{"compound": "Am2O", "space_group": "C2/c", "method": "ML-PBEsol", "shear modulus of elasticity [GPa]": 34.9}
{"compound": "HfO8ScTeY", "space_group": "C2/m, #12", "method": "ML-r2SCAN+U and HSE06", "low-frequency dielectric constant": 15.9}